Mg(ClO3)2 (P21) by ML-r2SCAN meta-GGA → polaron mass for electrons 9.5 mₑ
rhombohedral SrUO4 by ML-r2SCAN meta-GGA → polaron mass for electrons 10.9 mₑ
BaLiGa2Ge3Te5 (P-1) by ML-r2SCAN+rVV10 and r2SCAN → polaron mass for electrons 0.45 mₑ
NiSnPO5 (P-1) by ML-r2SCAN meta-GGA → polaron mass for electrons 5.9 mₑ
Pb2SnOF6 (Cc) by ML-r2SCAN meta-GGA → polaron mass for electrons 2.28 mₑ
Cs2BiCuCl6 (P1) by ML-r2SCAN+rVV10 and r2SCAN → polaron mass for electrons 1.16 mₑ
Li6YSi3F21 (C2/m) by ML-r2SCAN meta-GGA → polaron mass for electrons 5.1 mₑ
BaAl2Si2S8 (C2/c) by ML-r2SCAN meta-GGA → polaron mass for electrons 2.40 mₑ
SrNa6F8 (R-3) by ML-r2SCAN meta-GGA → polaron mass for electrons 1.73 mₑ
CdSn2O3 (Pnma) by ML-r2SCAN meta-GGA → polaron mass for electrons 0.47 mₑ
Rb3Ac3As2S9 (C222) by ML-r2SCAN+rVV10 and r2SCAN → polaron mass for electrons 1.95 mₑ
AlC3N5 (P212121) by ML-r2SCAN+rVV10 and r2SCAN → polaron mass for electrons 3.54 mₑ
HfSnF8 (F222) by ML-r2SCAN meta-GGA → polaron mass for electrons 2.03 mₑ
La2SiO4F2 (C2/m) by ML-r2SCAN meta-GGA → polaron mass for electrons 13.0 mₑ
LiMgInF6 (P-31m) by ML-r2SCAN meta-GGA → polaron mass for electrons 1.60 mₑ
CaSi2O5 (C2/c) by ML-r2SCAN meta-GGA → polaron mass for electrons 0.70 mₑ